Machine-learning estimates, not calculations

1. Pb(111) on O-ended PtCoO2(0001) (delafossite structure): ML-r2SCAN+rVV10 (remark: this method has passed no lab check, and failed one on pairs that react) ideal work of separation 2.4 J/m^2
2. film of HfMo₂(100) on Mn₃Ga(001): ML-r2SCAN+rVV10 ideal work of separation 4.1 J/m^2
3. film of YSb(100) on PtSi(100): ML-r2SCAN+rVV10 ideal work of separation 1.6 J/m^2
4. film of Co₂MnSi(110) on LaOF(100): ML-r2SCAN+rVV10 (remark: this method failed a lab check: work of separation) ideal work of separation 1.2 J/m^2
5. film of MoN(101̄1) on SnSb₂Te₄(0001): ML-r2SCAN+rVV10 (remark: this method failed a lab check: work of separation) ideal work of separation 1.4 J/m^2
6. film of MoP₂(111) on Bi(0001): ML-r2SCAN+rVV10 ideal work of separation 0.8 J/m^2
7. film of ZrN(100) on Hf₃AlN(001): ML-r2SCAN+rVV10 ideal work of separation 2.6 J/m^2
8. film of Cu₃Al(100) on AlGaAs₂(100) [zincblende (110)]: ML-r2SCAN+rVV10 (remark: this method failed a lab check: work of separation) ideal work of separation 1.5 J/m^2
9. film of Ta(110) on WN(101̄0): ML-r2SCAN+rVV10 ideal work of separation 4.1 J/m^2
10. film of KCuO₂(010) on NaBr(100): ML-r2SCAN+rVV10 ideal work of separation 0.2 J/m^2
11. film of Ni₂Ge(101) on YCu₅(0001): ML-r2SCAN+rVV10 ideal work of separation 3.2 J/m^2
12. film of YbPd(110) on TaO₂(110): ML-r2SCAN+rVV10 ideal work of separation 2.1 J/m^2